trigonal As2LaO8Sc (01-12) surface [P-3m1]; ML-r²SCAN; height of occupied surface states above the valence-band maximum (VBM): 0.544 eV